Machine-learning estimates for materials that may not exist:

formula; functional; interface energy [J/m²]
ZrZn in contact with AlGaAs2(110); ML-DFT (r2SCAN); 0.08
YAg in contact with In2AsP(001); ML-DFT (r2SCAN); -1.61
RhO2 in contact with 6H-SiC(0001); ML-DFT (r2SCAN); -4.77
Lu5Si3 in contact with GaSb(001); ML-DFT (r2SCAN); 0.05
TiNi in contact with InP(001); ML-DFT (r2SCAN); -0.43
Zn in contact with H-terminated diamond(001); ML-DFT (r2SCAN); 0.73
PtSb in contact with Si(111), with interfacial Be; ML-DFT (r2SCAN); 0.03
YPt2 in contact with InAlP2(001); ML-DFT (r2SCAN); 0.17